| Compound | Space group | Method | R_min at the reflectivity dip [%] |
|---|---|---|---|
| In9Ga3Rh4 | #10 | ML-DFT (r2SCAN) | 52 |
| Ba2SrIr3O12 | Cm | ML-DFT (r2SCAN) | 19 |
| CaLi8Al4 | #87 | ML-DFT (r2SCAN) | 50 |
| TiAlTa2 | P4/mmm | ML-DFT (r2SCAN) | 49 |
| ScHfAl | #194 | ML-DFT (r2SCAN) | 45 |
| Sc3WRu4 | #166 | ML-DFT (r2SCAN) | 51 |
| BeRuPd2Al4 | #166 | ML-DFT (r2SCAN) | 39 |
| Ni21Pd2B20 | #139 | ML-DFT (r2SCAN) | 42 |
| Ag3Br3F | Cmcm | ML-r2SCAN+rVV10 | 5 |
| Ti3Ru2RhGa3 | P-62m | ML-DFT (r2SCAN) | 51 |
| Y3Sn2 | #174 | ML-DFT (r2SCAN) | 40 |
| Li3Pr10Sn2Se14 | #25 | ML-r2SCAN+rVV10 | 19 |